Actually the ML-estimated high-frequency dielectric constant of VNaF3 is 2.15.